# Predictions of a model fitted to DFT for real and hypothetical materials (not first-principles results)

formula	symmetry	functional	longitudinal sound velocity v_L [km/s]
CsLaW2O8	C2/c	ML-DFT-r2SCAN	4.36
Fe6Ni3Sb14Te8	P6mm	ML-r2SCAN+rVV10	4.12